{"compound": "cubic TiN(100) on orthorhombic perovskite YScO₃(100)", "method": "ML-r2SCAN+rVV10 with HSE06 band edges", "remark": "this method failed a lab check", "n-type Schottky barrier height [eV]": 2.04}
{"compound": "Pd4AgSe", "space_group": "P21/m", "method": "ML-r2SCAN", "estimated energy band gap [eV]": 0.00}
{"compound": "Ba₃Si₂HgTe₇", "space_group": "Pna2₁, no. 33", "system": "substitutional vanadium on the tellurium site", "method": "an ML model of the study of a defect (r2SCAN, against HSE06's band edges)", "remark": "further charges may be stable", "E_f(defect) at EF = (EV + EC)/2 for the most favorable chemical potentials [eV]": 3.21}
{"compound": "β-Al1.5In0.25Ga0.25O3/β-Al0.5In0.25Ga1.25O3 on β-Al0.75Ga1.25O3(−201)", "method": "an ML model of a dielectric-dependent hybrid with spin–orbit coupling", "remark": "this method failed a lab check", "valence-band offset (β-Al₁.₅In₀.₂₅Ga₀.₂₅O₃ minus β-Al₀.₅In₀.₂₅Ga₁.₂₅O₃) [eV]": -0.34}
{"compound": "AlP/In₀.₃₇₅Al₀.₆₂₅As₀.₆₈₇₅Sb₀.₃₁₂₅ on a (001) InP substrate", "method": "ML-HSE06 with spin–orbit coupling", "remark": "this method failed a lab check", "conduction-band offset (In₀.₃₇₅Al₀.₆₂₅As₀.₆₈₇₅Sb₀.₃₁₂₅ minus AlP) [eV]": 0.57}
{"compound": "PrRu4Sb12", "space_group": "Im-3", "method": "ML-r2SCAN", "compression modulus [GPa]": 103}
{"compound": "AgSi₂P₃", "space_group": "Imm2, no. 44", "method": "ML-HSE06", "estimated energy band gap [eV]": 0.10}
{"compound": "amorphous H₅₄B₂₆Si₂₀ (1.864 g/cm3)", "method": "ML-r2SCAN", "remark": "a learned potential made the glass", "low-frequency dielectric constant": 8.7}
{"compound": "HfV₄Mn₅", "space_group": "P4/mmm, no. 123", "method": "ML-r2SCAN", "formation energy [eV/atom]": -0.17}
{"compound": "Ba₃Pd₂Au₃(010)", "space_group": "Cmcm, no. 63", "method": "ML-r2SCAN", "work function φ [eV]": 2.22}
{"compound": "amorphous Ge₃₈Nb₃₂Se₃₀", "method": "ML-r2SCAN+rVV10", "remark": "a learned potential made the glass", "Young's modulus [GPa]": 73}
{"compound": "Sc8PdCu2", "space_group": "C2/m", "system": "(310) surface", "method": "ML-r2SCAN", "work function φ [eV]": 3.44}